# Neural-network predictions for known or invented materials

When Ba2La3In17AgGe3 (P4/mmm, tetragonal) is calculated with ML-r²SCAN, the predicted band gap is 0.00 eV.
When BiLiO3 (R3c, rhombohedral) is calculated with ML-r²SCAN+U, the predicted band gap is 1.05 eV.
When ScNi4Cu (Cmmm) is calculated with ML-r²SCAN, the predicted band gap is 0.00 eV.
We ran ML-r²SCAN on Ti3N4 (Cmmm, orthorhombic) and found that its predicted band gap is 0.00 eV.
When Ge2CrSe4 (P-3m1, trigonal) is calculated with ML-r²SCAN+U+rVV10, the predicted band gap is 0.00 eV.
When ordered CaGa1.5Al0.5 (P6_3mc, hexagonal) is calculated with ML-r²SCAN, the predicted band gap is 0.00 eV.
We ran ML-r²SCAN+rVV10 on MoPdOF8 (Pm, monoclinic) and found that its predicted band gap is 1.42 eV.
When La2MgZrGaN5 (Pna2_1, orthorhombic) is calculated with ML-r²SCAN+rVV10, the predicted band gap is 1.56 eV.